amorphous Fe69P11Si14B6 by ML-r2SCAN (remark: a learned potential made the glass; the modulus is about 15% above a fully relaxed glass's) -> E-modulus 159 GPa
Ru3Fe in contact with Al2O3 by ML-r2SCAN (remark: a learned potential made the glass; this method failed a lab check) -> WF_eff 4.55 eV